Crystal; Space group; Case; Functional; Remark; Result
NbZnAl2 intermetallic; I-4m2; -; ML-r2SCAN; -; E_form -0.33 eV/atom
Ta2V3Cr intermetallic; R-3m; (0001) surface plane; ML-RPBE; -; RPBE-calculated hydrogen adsorption energy ΔE_H* -0.90 eV
ordered Sr0.375Ca0.625S; I4122; -; ML-r²SCAN+rVV10; without LO-TO splitting; highest phonon wavenumber at q = 0 (without LO–TO splitting) 286 cm-1
LiZr3Co8 intermetallic; R3m; neutral Li vacancy (V_Li), lithium-rich environment; ML-r2SCAN; -; formation energy 1.37 eV
ZrTa4Ti4Ni9B9; I4/mmm; -; ML-r2SCAN; -; B_0 246 GPa
Pt3Sr/amorphous alumina gate stack; -; -; ML-r2SCAN; a learned potential made the glass; unrelaxed work of adhesion 1.54 J m⁻²
ordered GaAs0.5P0.5 (01-12); R3m; -; ML-r2SCAN; -; specific surface energy 0.81 J m⁻²
neodymium aluminum oxide (Nd3AlO6); Cmc21; -; ML-r²SCAN+rVV10, averaged at 300 K; -; mean hole effective mass m_h* 2.52 mₑ
KBaB2Se8; C2/c; -; ML-HSE06; -; predicted band gap 1.67 eV
lead tin selenide (Pb4SnSe5); R-3m; (0001) surface plane; ML-r²SCAN+rVV10; -; IP 4.62 eV
Si0.65625Ge0.34375/AlAs0.9375Sb0.0625 heterojunction on Si0.4375Ge0.5625(001); -; -; ML-HSE06 + spin-orbit coupling; this method failed a lab check; valence band step from AlAs0.9375Sb0.0625 to Si0.65625Ge0.34375 0.38 eV
HfMn2V2Zn3O12; R3m; -; ML-HSE06; -; predicted band gap 2.49 eV
zinc oxide (11-20)/zinc monoarsenide (010) interface; -; -; ML-r²SCAN+rVV10; this method failed a lab check; ideal work of separation 0.93 J m⁻²
glassy silicon hafnium oxynitride (Si0.82Hf0.18O0.8N0.8); -; -; ML-r²SCAN+rVV10; a learned potential made the glass; energy of formation ΔE_f -2.05 eV/atom
Hf3GeO8; P3112; -; ML-r²SCAN+rVV10; -; B_0 226 GPa
Ba2Cu2SeTeF2; P4mm; -; ML-r2SCAN; -; E_form -2.20 eV/atom